ML estimates (not calculations).

ML-r2SCAN meta-GGA predicts that Pd₇Cu₂Au₃ (Fmmm) has a plasma frequency of 5.08 eV. ML-r2SCAN meta-GGA predicts that SrRuCu₃ (I4mm) has a plasma frequency of 3.37 eV. ML-r2SCAN meta-GGA gives V₃Co₃Pd₂ (Immm) a plasma frequency of 2.93 eV. ML-r2SCAN meta-GGA gives Sr₂PdGa₆Ge₄ (R3̄m) a plasma frequency of 3.37 eV. ML-r2SCAN meta-GGA gives Mg₃TaN₄ (R3̄m) a plasma frequency of 2.74 eV. ML-r2SCAN meta-GGA predicts that TaRuIrNi (Pmmm) has a plasma frequency of 5.07 eV. ML-r2SCAN meta-GGA predicts that Y₈Mg₄Ga₄Ag (P4̄m2) has a plasma frequency of 2.22 eV. ML-r2SCAN meta-GGA gives YRh₄Si₂ (Pnma) a plasma frequency of 2.36 eV. ML-r2SCAN meta-GGA predicts that Y₃SiAs₂PtAu₁₁ (C2/m) has a plasma frequency of 3.57 eV. ML-r2SCAN meta-GGA predicts that SrCaGaIrPd₂ (R32) has a plasma frequency of 2.33 eV. ML-r2SCAN meta-GGA gives Fe₃Pd₃Ga₂ (Pmmm) a plasma frequency of 4.36 eV. ML-r2SCAN meta-GGA predicts that Sc2CoIn2 (C2/m) has a plasma frequency of 2.39 eV. ML-r2SCAN meta-GGA predicts that Sr2La2Mg5Sc3Ti3 (I4/mmm) has a plasma frequency of 1.91 eV. ML-r2SCAN meta-GGA gives LuYCo₂C₂ (Pmm2) a plasma frequency of 1.99 eV. ML-r2SCAN meta-GGA gives V₂NiSi₅ (I4/mmm) a plasma frequency of 2.88 eV. ML-r2SCAN meta-GGA predicts that NbCrFe (Amm2) has a plasma frequency of 1.91 eV. ML-r2SCAN meta-GGA gives La₃Fe₂ (I4/mmm) a plasma frequency of 3.06 eV. ML-r2SCAN meta-GGA gives Hf₂Zr₃Sc₄Pt₆Rh₉ (Amm2) a plasma frequency of 3.46 eV. ML-r2SCAN meta-GGA predicts that Sc₄Pt₂PdAg (R3̄m) has a plasma frequency of 5.17 eV. ML-r2SCAN meta-GGA predicts that NdSiMo₄ (Fm3̄m) has a plasma frequency of 4.54 eV. ML-r2SCAN meta-GGA gives Y2TiAlSi4 (P21/m) a plasma frequency of 2.89 eV. ML-r2SCAN meta-GGA gives Zr₆MnPt (Pm3̄m) a plasma frequency of 3.61 eV. ML-r2SCAN meta-GGA gives Fe₇Co₁₄Ru₃ (Pbam) a plasma frequency of 3.99 eV. ML-r2SCAN meta-GGA gives HfCo₄Ge₆ (I4̄2m) a plasma frequency of 2.98 eV.